Properties predicted by machine learning for materials that may not exist (not calculations)

ML-r2SCAN meta-GGA run on Ca2CoFeO5 (space group Ima2) finished: isotope-pure κph at room temperature, averaged over directions (BTE, r2SCAN) = 3.0 W/(m K)
ML-r2SCAN meta-GGA run on Na4Sn9Bi2Pt3Rh15 (space group P2/m) finished: intrinsic resistivity at 300 K = 27 uOhm cm
ML-RPBE run on (10-11) BiSn3Hg4Ra8 surface (space group R3, No. 146) finished: RPBE ΔE_ads(*O) = -0.9 eV
ML-r2SCAN with HSE06 band edges run on W2FeSrBa4O12 (space group P2/m, No. 10), antisite Sr on the Fe sublattice (Sr_Fe), in the growth regime where the defect forms most readily (remark: further charges may be stable) finished: midgap formation energy = 1.4 eV
ML-HSE06 hybrid DFT run on RbSb2Se4 (space group P-1, No. 2), Se monovacancy (V_Se) (remark: further charges may be stable) finished: charge-state transition level (0/-) referenced to the VBM = 1.2 eV
an ML model of a dielectric-dependent hybrid with spin–orbit coupling run on PbTi0.75Hf0.25O3/LaScO3, coherently strained to (001)-oriented BiGa0.75In0.25O3 (remark: this method failed a lab check) finished: valence band offset Ev(PbHf0.25Ti0.75O3) − Ev(LaScO3) = 1.0 eV
ML-r2SCAN with HSE06 band edges run on Ca3Al2P4 (space group C2/c), C on P's site, in the growth that favours it most (remark: further charges may be stable) finished: midgap formation energy = 1.5 eV
ML-HSE06 hybrid DFT run on InTl3Li2SeS5 (space group Cc, No. 9) finished: electronic dielectric constant = 6.9
ML-r2SCAN meta-GGA run on SnIn2PdSr (space group I4mm, No. 107) finished: predicted energy gap = 0.0 eV
ML-r2SCAN+rVV10 with HSE06 band edges run on Mg(10-10)/ZrS3 monolayer (remark: this method failed a lab check) finished: electron Schottky barrier = 0.1 eV
ML-r2SCAN+rVV10 with HSE06 band edges run on Ga(010)/InSe monolayer (remark: this method failed a lab check) finished: electron Schottky barrier = 0.3 eV
ML-r2SCAN+rVV10 run on ZrZnK2Se3S (space group Pm, No. 6) finished: predicted energy gap = 0.8 eV